Sr7CuIr8F48 in P1, #1 / ML-HSE06 / predicted bandgap 1.53 eV
TlSnCl5 in P-1, #2 / ML-HSE06 / predicted bandgap 3.72 eV